crystal & space group & method & maximum phonon gap [1/cm] \\
\hline
sodium metaborate (NaBO2) & No. 166 & ML-DFT (r2SCAN) & 201 \\
Fr3MnO3 & P-1 & ML-r2SCAN+U & 84 \\